Estimates from a network trained on simulations for possibly hypothetical materials (not simulated directly)

Calculations on a-ZrO2 with a Ca3Nb overlayer with ML-r²SCAN (remark: a learned potential made the glass; this method failed a lab check) yield a metal gate effective work function of 3.54 eV. With ML-r2SCAN and r2SCAN+rVV10, we obtain for BeZn4S5 (I-4) a static dielectric constant κ of 8.4.